Estimated by a model fitted to DFT

ML-estimated HSE06 predicts that the Be–Cl complex (Be_i–Cl_i) in α-SnO has a binding energy (positive if they attract) (Be_i(+2) + Cl_i(-1) → Be_i–Cl_i(+1)) of 1 eV. estimated HSE06 gives vacancy-mediated Y diffusion on the Sn sublattice in rutile SnO2 (No. 136) (5- charge state) a migration barrier of 2.76 eV. surrogate HSE06 predicts that the Ti–Li complex (Ti_Al–Li_i) in alpha-Al2O3 (remark: shallow levels aren't counted) has a transition level above valence band (0/-2) of 7.86 eV. estimated HSE06 gives the Cd–N complex (Cd_Ga–N_i) in gallium nitride GaN (remark: shallow levels aren't counted) a transition level above valence band (0/-1) of 2.66 eV. ML-HSE06 predicts that the Sc–vacancy complex (ScW–VW) in tungstenite (WS2) (No. 194) (remark: shallow levels aren't counted) has a transition level above valence band (-1/-2) of 0.63 eV. ML-r2SCAN gives As migration by the interstitial mechanism in SiO2 (P3221) (α-quartz, charge +3) a migration barrier of 0.75 eV. surrogate HSE06 gives P on Ga's site next to interstitial Li in beta-Ga2O3 (C2/m) (remark: shallow levels aren't counted) a transition level below conduction band (+3/+1) of 0.96 eV. surrogate HSE06 predicts that Ge on C's site next to interstitial Li in 3C-SiC (F-43m) has a binding energy (positive if they attract) (Ge_C(0) + Li_i(+1) → Ge_C–Li_i(+1)) of 0.3 eV. estimated HSE06 predicts that Mn on Zn's site next to interstitial C in wurtzite ZnO (P63mc) (remark: shallow levels aren't counted) has a transition level above valence band (+2/+1) of 0.85 eV. estimated HSE06 predicts that the In–F complex (In_Ga–F_i) in gallium arsenide GaAs (remark: shallow levels aren't counted) has a transition level above valence band (+1/-1) of 0.17 eV. ML-predicted HSE06 predicts that the N–F complex (N_P–F_i) in gallium phosphide GaP (remark: shallow levels aren't counted) has a transition level above valence band (+1/-1) of 0.55 eV. estimated HSE06 predicts that the W–W complex (WMo–WMo) in 2H-MoS2 (No. 194) has a binding energy (positive if they attract) (between neutral defects) of -0.17 eV. surrogate HSE06 gives the Li–P complex (LiW–PW) in 2H-WSe2 a binding energy (positive if they attract) (Fermi level at the valence band's top) of 0.87 eV. ML-predicted r2SCAN gives migration of the N interstitial in monoclinic HfO2 (No. 14) (1+ charge state) a migration barrier of 2.25 eV. surrogate r2SCAN predicts that As migration by the vacancy mechanism in MgO (Fm-3m) (rock-salt, on O's site, paired with a vacancy of O, charge +1) has a migration barrier of 3.06 eV. ML-estimated r2SCAN predicts that Be migration by the interstitial mechanism in Y3Al5O12 (Ia-3d) (garnet, charge +2) has a migration barrier of 0.9 eV. estimated HSE06 gives the Cl–Zn complex (ClO–ZnZr) in monoclinic ZrO2 a binding energy (positive if they attract) (between neutral defects) of 5.33 eV. ML-HSE06 predicts that the Ag–F complex (Ag_In–F_i) in cubic In2O3 has a binding energy (positive if they attract) (Ag_In(-2) + F_i(-1) → Ag_In–F_i(-3)) of -0.58 eV. ML-predicted HSE06 predicts that the O–Zn complex (OTi–ZnSr) in antiferrodistortive TiSrO3 (remark: shallow levels aren't counted) has a transition level above valence band (+2/+1) of 1.11 eV. surrogate HSE06 predicts that the Li–N complex (Li_i–N_i) in C (No. 227) has a binding energy (positive if they attract) (Li_i(+1) + N_i(-1) → Li_i–N_i(0)) of 3.64 eV. estimated HSE06 gives the Li–Ti complex (LiB–TiB) in h-BN (No. 194) a binding energy (positive if they attract) (Li_B(-2) + Ti_B(+1) → Li_B–Ti_B(-1)) of 2.66 eV. ML-predicted HSE06 gives the Ni–Y complex (NiSc–YSc) in cubic Sc2O3 (remark: shallow levels aren't counted) a transition level above valence band (-1/-2) of 4.92 eV. ML-estimated HSE06 gives the Br–Mg complex (BrO–MgTi) in anatase TiO2 (No. 141) a binding energy (positive if they attract) (Br_O(+1) + Mg_Ti(0) → Br_O–Mg_Ti(+1)) of 0.99 eV. estimated HSE06 gives the Ag–O complex (Ag_Zn–O_i) in indium gallium zinc oxide InGaZnO4 (No. 10) (atomically ordered alloy) a binding energy (positive if they attract) (Fermi level at the valence band's top) of 0.06 eV.